Machine-learning estimates (not simulated directly):

A neutral Cr vacancy in CrCo (Cmmm) (Cr-rich) was studied in ML-r²SCAN, where its E_form equals 2.01 eV. Within ML-r2SCAN+rVV10, amorphous Ti48Cr43Zn9 oxide (remark: a learned potential made the glass) is found to have an elastic modulus (E) of 74 GPa. Within ML-HSE06 with spin–orbit coupling, the InGaAs (93.75% In)/Hg0.5Mg0.5S0.25Se0.4375Te0.3125 heterojunction, strained to InAs (001) (remark: this method failed a lab check) is found to have a ΔE_v (first layer relative to the second layer) of 0.48 eV. Ba2Zn4Mn2As2Te5 (I-4m2) was studied in ML-HSE, where its estimated energy band gap equals 1.22 eV. The nickel–nitrogen anti-site defect pair in Ni(NO3)2 (Pmn21) (charge: 0) was studied in ML-r2SCAN+U, where its ΔE for site exchange of a nearby atom pair equals 4.11 eV. Within ML-HSE, As vacancy in CdSiAsP (Cc) (remark: further charges may be stable) is found to have a transition level ε(0/-) measured from the VBM of 0.74 eV. CrGa5Zn4 (P4/mmm) was studied in ML-r²SCAN, where its compression modulus equals 79 GPa. The (0001) surface of LuAl3S6 (R3) (from the bulk band edges) was studied in ML-HSE, where its ionisation energy equals 7.71 eV. YMnO2(LaO3) (P-1) was studied in ML-r2SCAN+U, where its estimated energy band gap equals 1.94 eV. Within ML-r2SCAN+rVV10, Rb3Sc3NpS8 (R-3m) is found to have a heat of formation of -2.00 eV per atom. Al3Cr2Os6RhC5 (P-1) was studied in ML-r²SCAN, where its compression modulus equals 276 GPa. Within ML-HSE, an In_{Cd} center in Cd3Se2S (Cc) (remark: further charges may be stable) is found to have a transition level ε(+/0) measured from the VBM of 1.68 eV. N on O's site in ZnO2 (Pa-3) was studied in ML-r2SCAN with HSE06 band edges (remark: further charges may be stable), where its transition level ε(+/0) measured from the VBM equals 0.64 eV. a film of nickel(001) on niobium pentoxide (110) was studied in ML-r2SCAN+rVV10 with HSE06 band edges, where its n-type SBH equals 0.97 eV. Ag migration by the interstitial mechanism in AgBiCr2O8 (P21/m) (charge: 1, path: the easiest) was studied in ML-HSE06 on a learned potential's paths, where its activation barrier for hopping equals 0.51 eV. Within ML-r2SCAN+rVV10, LiMg12Ag7F32 (P2/m) is found to have a m_e* of 0.65 m₀. amorphous 51.5Y2O3-48.5ZnO (mol%) was studied in ML-r2SCAN+rVV10 (remark: a learned potential made the glass), where its volumetric mass density equals 5.26 g/cc. ZnCrIO6 (P-31c) was studied in ML-r²SCAN, where its heat of formation equals -1.22 eV per atom. Within ML-r²SCAN, amorphous Zr44N46Ta10 (remark: a learned potential made the glass; the modulus is about 15% above a fully relaxed glass's) is found to have an elastic modulus (E) of 192 GPa. HgAl2Cl8 (C2/c) was studied in ML-r2SCAN and r2SCAN+rVV10, where its static dielectric constant κ equals 5.25. amorphous Ta48Si45Ti7 oxynitride with 6% N was studied in ML-r²SCAN (remark: a learned potential made the glass), where its formation energy per atom (ΔE_f) equals -2.80 eV per atom. A neutral Va_{Si} center in H2Si2O3 (R-3m) (in the silicon-rich limit) was studied in ML-r²SCAN, where its E_form equals 10.16 eV. amorphous C66H34 at 2.897 g/cm³ was studied in ML-r2SCAN+rVV10 (remark: a learned potential made the glass), where its formation energy per atom (E_form) equals 0.36 eV per atom. Within ML-r²SCAN, the (0001) surface of Bi3PSe3 (P-3m1) is found to have an ionisation energy of 5.87 eV.